Estimated by a model fitted to DFT

crystal  symmetry  case  functional  Fermi-level-dependent binding energy at the conduction band's bottom [eV]
β-Ga2O3  C2/m  nearest-neighbour configuration of the O vacancy and substitutional I on the O site  estimated HSE06  0.57